Machine-learning estimates, not calculations

surrogate HSE run on wurtzite zinc oxide in P6_3mc, Cu_i-H_i associate finished: pair binding energy for (Cu_i–H_i) (q = +3) from Cu_i (q = +2) + H_i (q = +1) (positive = bound) = -0.9 eV
estimated HSE run on 4H-silicon carbide in P6_3mc, Ag_Si-B_Si associate finished: pair binding energy for (Ag_Si–B_Si) (q = 0) from Ag_Si (q = 0) + B_Si (q = 0) (positive = bound) = 0.97 eV